Machine-learning estimates, not calculations

Task: estimate the surrogate HSE06 result for F on Ge's site next to interstitial Cu in germanium.
Answer: binding energy for F_Ge(+1) + Cu_i(+1) → F_Ge–Cu_i(+2) 0.6 eV

Task: estimate the surrogate HSE06 result for Sc on Y's site next to interstitial vanadium (V, which isn't a vacancy) in cubic Y2O3 (Ia-3).
Answer: binding energy (positive if they attract) (Sc_Y(0) + vanadium_i(-1) → Sc_Y–vanadium_i(-1)) 0.53 eV

Q: What does ML-HSE06 give for the Ca interstitial with charge +2 in garnet Y3Al5O12?
A: The hopping barrier for long-range diffusion is 0.87 eV.

Q: What does ML-predicted HSE06 give for Y at a site normally held by Hf as a nearest neighbour of a single Be atom replacing Hf in monoclinic HfO2 (P21/c)?
A: The pair binding energy for a Fermi level at the conduction band's bottom is -0.08 eV.

Q: What does ML-predicted HSE06 give for a complex of selenium substituting for oxygen and a hydrogen interstitial in rhombohedral LaAlO3 (R-3c)?
A: The energy released by the reaction Se_O(0) + H_i(+1) → Se_O–H_i(+1) is 0.31 eV.

Task: estimate the ML-r2SCAN result for Re in interstitial configuration carrying total charge +4 in TiO2 (anatase).
Answer: long-range migration barrier 1.88 eV

Q: What does ML-predicted HSE06 give for the Ge_Zn-V_Zn complex in wurtzite ZnO?
A: The binding energy associated with Ge_Zn(+2) + v_Zn(0) → Ge_Zn–v_Zn(+2) is 0.81 eV.

Q: What does ML-predicted r2SCAN give for As migration by the interstitial mechanism in Sc2O3 (Ia-3) (bixbyite, charge -1)?
A: The hopping barrier for long-range diffusion is 1.27 eV.

Task: estimate the ML-HSE06 result for a nearest-neighbor pair of a Ni interstitial and interstitial Co in 4H-SiC.
Answer: fixed-charge binding energy for Co_i(+2) + Ni_i(+1) → Co_i–Ni_i(+3) -0.51 eV

Task: estimate the ML-predicted HSE06 result for the V_Al defect with a single Mn atom replacing Al as its nearest neighbour in wurtzite AlN (remark: shallow levels aren't counted).
Answer: +1/0 thermodynamic level below the CBM 4.16 eV

Q: What does ML-predicted HSE06 give for the Al_Ca-Na_i complex in fluorite CaF2 (remark: shallow levels aren't counted)?
A: The E_C − ε(0/-1) is 0.02 eV.

Q: What does estimated HSE06 give for the Ba_B-Ge_B complex in h-BN?
A: The binding energy (positive if they attract) (Fermi level at the conduction band's bottom) is -0.05 eV.